| compound | method | valence band step from the substrate to the film [eV] |
|---|---|---|
| film of Immm K₂PtS₂ (001) on Fd3̄m MgAl₂O₄ (110) | ML-r²SCAN+rVV10 with HSE06 band edges | 3.67 |